ML-r2SCAN+rVV10 predicts that the TaO2 (100)/Pd (110) interface, coincidence cell 3 (remark: this method failed a lab check) has a W_sep of 2.0 J/m2.
ML-r2SCAN+rVV10 predicts that the Ti3InN (111)/Si (110) interface (remark: this method failed a lab check) has a W_sep of 3.6 J/m2.
ML-r2SCAN+rVV10 gives the TbMg (111)/Cu3VSe4 (110) interface (remark: this method failed a lab check) a W_sep of 2.4 J/m2.
ML-r2SCAN+rVV10 predicts that the NbPd3 (112)/Bi2GeTe4 (0001) interface (remark: this method failed a lab check) has a W_sep of 1.4 J/m2.
ML-r2SCAN+rVV10 gives Fm-3m Na2Se(110) on Pnma ScAlO3(100) (remark: this method failed a lab check) a W_sep of 0.9 J/m2.
ML-r2SCAN+rVV10 gives the LaTe (100)/monoclinic ZrO2 (110) interface (remark: this method failed a lab check) a W_sep of 1.0 J/m2.
ML-r2SCAN+rVV10 predicts that the LiO (10-10)/Sb2Te3 (0001) interface (remark: this method failed a lab check) has a W_sep of 0.3 J/m2.
ML-r2SCAN+rVV10 gives the WC (10-11)/CaHI (001) interface (remark: this method failed a lab check) a W_sep of 0.6 J/m2.